Surrogate-model predictions for materials that may not exist

Q: What does ML-r2SCAN with HSE06 band edges give for substitutional F on the O site (FO) in magnesium orthogermanate (Fd-3m) (under the most favorable growth conditions for the defect) (remark: further charges may be stable)?
A: The defect formation energy E^f for a mid-gap Fermi level is 0.58 eV.

Q: What does ML-r2SCAN meta-GGA give for the (10-1) surface plane of As<sub>3</sub>Ge<sub>2</sub>Pt<sub>4</sub>Se<sub>3</sub> (P2<sub>1</sub>)?
A: The work function Φ is 5.09 eV.

Q: What does ML-r2SCAN+rVV10 give for S-Te-Ge glass (36 at.% Te and 14 at.% Ge, balance S) (remark: a learned potential made the glass)?
A: The E<sub>form</sub> is -0.04 eV per atom.

Q: What does ML-r2SCAN meta-GGA give for BaIn<sub>2</sub>La<sub>4</sub> (R-3m)?
A: The bulk modulus K is 29.6 GPa.